# Neural-network predictions for real and hypothetical materials (not simulated directly)

film of body-centered tetragonal In (110) on rhombohedral PdCoO$_{2}$ (01-12) | ML-r²SCAN+rVV10 (remark: this method failed a lab check) | work of interfacial separation 1.57 J/m^2
film of hexagonal SrPd$_{5}$ (10-10) on orthorhombic CaSO$_{4}$ (010) | ML-r²SCAN+rVV10 (remark: this method failed a lab check) | work of interfacial separation 0.60 J/m^2
film of double perovskite Ca$_{3}$WO$_{6}$ (10-1) on cubic Ca$_{3}$BiN (100) | ML-r²SCAN+rVV10 (remark: this method failed a lab check) | work of interfacial separation 1.58 J/m^2
film of tetragonal MnIr (110) on bcc Nb (100) | ML-r²SCAN+rVV10 (remark: this method failed a lab check) | work of interfacial separation 4.49 J/m^2
film of CsCl-type TlCl (110) on cubic GaP (110) | ML-r²SCAN+rVV10 (remark: this method failed a lab check) | work of interfacial separation 0.65 J/m^2
film of TiSi$_{2}$ (010) (Fddd) on SiO$_{2}$ (001) (P4$_{1}$2$_{1}$2) | ML-r²SCAN+rVV10 (remark: this method failed a lab check) | work of interfacial separation 1.95 J/m^2
film of TaN (10-11) (P-62m) on rhombohedral KLaO$_{2}$ (10-14) | ML-r²SCAN+rVV10 (remark: this method failed a lab check) | work of interfacial separation 1.35 J/m^2
film of orthorhombic SrCO$_{3}$ (001) on cubic BP (111)B, fit 2 | ML-r²SCAN+rVV10 (remark: this method failed a lab check) | work of interfacial separation 0.88 J/m^2
P4/nmm AgLaOS(001) on F-43m ThNiSn(110) | ML-r²SCAN+rVV10 (remark: this method failed a lab check) | work of interfacial separation 2.02 J/m^2
film of trigonal MgBr$_{2}$ (0001) on chalcopyrite CuInTe$_{2}$ (110) | ML-r²SCAN+rVV10 (remark: this method failed a lab check) | work of interfacial separation 0.16 J/m^2
film of rock-salt ErAs (100) on cubic ScNiSb (110) | ML-r²SCAN+rVV10 (remark: this method failed a lab check) | work of interfacial separation 1.45 J/m^2
film of cubic ZnS (110) on tetragonal MgF$_{2}$ (101) | ML-r²SCAN+rVV10 (remark: this method failed a lab check) | work of interfacial separation 0.38 J/m^2
P-421m BaS3(100) on Fm-3m Xe(111), fit 2 | ML-r²SCAN+rVV10 (remark: this method failed a lab check) | work of interfacial separation 0.18 J/m^2
film of trigonal HfS$_{2}$ (0001) on MoSi2-type OsAl$_{2}$ (101) | ML-r²SCAN+rVV10 (remark: this method failed a lab check) | work of interfacial separation 0.99 J/m^2
film of tetragonal NaMgAs (001) on cubic TiN (100), fit 2 | ML-r²SCAN+rVV10 (remark: this method failed a lab check) | work of interfacial separation 0.57 J/m^2
film of cubic Li$_{3}$Sb (100) on tetragonal SnO$_{2}$ (100) | ML-r²SCAN+rVV10 (remark: this method failed a lab check) | work of interfacial separation 1.61 J/m^2